Machine-learning estimates, not calculations

estimated HSE06 gives Sb on Si's site next to a vacancy of C in 4H-SiC (space group P63mc) (remark: shallow levels aren't counted) a +3/+2 charge-state transition energy above the VBM of 0.75 eV. ML-HSE06 predicts that the Lu_Hf-N_O complex in monoclinic HfO2 has a neutral-state association energy of 1.63 eV. ML-HSE06 hybrid DFT predicts that a pair made of interstitial vanadium and C on a lattice site in Si has a complex binding energy (C_Si⁰ + vanadium_i²⁺ -> (C_Si-vanadium_i)²⁺, positive means attraction) of -0.03 eV. ML-estimated r2SCAN gives interstitial Ni atoms [+3] in Ga2O3 (space group C2/m) (β-phase) a hopping barrier for long-range diffusion of 0.56 eV. ML-estimated HSE06 gives the first-neighbour pair formed by an interstitial Na atom and substitutional Na on the Si site in alpha-quartz SiO2 (space group P3221) (remark: shallow levels aren't counted) a transition level above valence band (+2/+1) of 0.43 eV. ML-HSE06 predicts that a complex of substitutional Ca on the Al site and the Sc_Al substitutional defect at nearest-neighbour separation in alpha-Al2O3 (remark: shallow levels aren't counted) has a transition level above valence band (+1/0) of 0.67 eV.